At the ML-HSE06 level, the point defect In_Cd in ordered CdSe0.25S0.75 (Pmn21) (remark: further charges may be stable) shows a charge-state transition level (+1/0) referenced to the VBM of 2.01 eV.
According to ML-HSE06, RaCr2O4 (R3c) (remark: without LO-TO splitting) has an ω_max(Γ) of 683 cm⁻¹.
At the ML-r2SCAN level, Sn3Ga2Al (R-3m) shows a plasma frequency of 7.65 eV.
According to ML-RPBE, a (100)-oriented TiAl7 surface (Im-3m) has a H adsorption energy (RPBE) of -0.03 eV.
At the ML-r2SCAN level, a (010)-oriented CaTaAlCd6O11 surface (Cc) shows an IP of 5.61 eV.
According to an ML model of a dielectric-dependent hybrid + spin-orbit coupling, the SrSn0.75Ti0.25O3/K0.5Ag0.5TaO3 heterojunction on Ba0.5Pb0.5Zr0.5Ge0.5O3(001) (remark: this method failed a lab check) has a VBM of SrSn0.75Ti0.25O3 relative to K0.5Ag0.5TaO3 of -0.53 eV.
At the ML-r2SCAN level, a-SiYOxNy (Si:Y = 88:12, O:N = 80:20) (remark: a learned potential made the glass) shows a formation energy of -2.57 eV atom⁻¹.
According to ML-r2SCAN, a (10-1)-oriented Ca2TiO4 surface (P2/c) has a surface energy γ of 0.86 J/m2.
At the ML model of a dielectric-dependent hybrid + spin-orbit coupling level, the LaIn0.5Y0.5O3/KTa0.5Nb0.5O3 heterojunction on BiScO3(001) (remark: this method failed a lab check) shows a VBM of LaIn0.5Y0.5O3 relative to KTa0.5Nb0.5O3 of -0.12 eV.
According to ML-r2SCAN, Li7Al7Si7SeO30 (C2) (300 K) has an isotopically pure κ_ph of 4.1 W/(m K).
At the ML-r2SCAN with HSE06's shift level, amorphous La84Sc16 oxide (remark: a learned potential made the glass; this method failed a lab check) shows an estimated Tauc gap of 4.96 eV.
At the ML-r2SCAN level, Rb2Li2HfO4 (C2/m) (temperature: 300) shows a Tr(κ_L)/3 of the isotopically pure material at 300 K (BTE, r2SCAN functional) of 2.22 W/(m K).
According to ML-PBEsol+U, NaSc2OsO6 (P21/c) has a total (electronic + ionic) dielectric constant of 21.7.
According to ML-DD-r2SCANH with spin-orbit coupling, HfTiNi2Sn2 (Pm) has an estimated VBM–CBM gap of 0.53 eV.
At the ML-r2SCAN+rVV10 with HSE06 band edges level, the thallium(10-10)/single-layer antimonene contact (remark: this method failed a lab check) shows a Schottky barrier height for electrons of 0.58 eV.
At the ML-r2SCAN level, RbLu(SO4)2 (P2/c) (remark: without LO-TO splitting) shows an ω_max(Γ) of 1269 cm⁻¹.